Surrogate-model predictions

Within ML-r2SCAN+rVV10, iron (110) [Im-3m]/tantalum pentoxide (100) [C2/c] (remark: this method failed a lab check: work of separation) is found to have a work of separation of 1.73 J m-2.

Within ML-r2SCAN+rVV10, Ti5Se4 (100) [I4/m]/nickel(II) sulfide (02-21) [R3m] is found to have a work of separation of 1.21 J m-2.

V3Ge (110) [Pm-3n]/Ti2InN (0001) [P63/mmc] was studied in ML-r2SCAN+rVV10, where its work of separation equals 4.23 J m-2.

Nb3S4 (10-10) [P63/m]/tantalum nitride (10-10) [P-6m2] was studied in ML-r2SCAN+rVV10, where its work of separation equals 1.61 J m-2.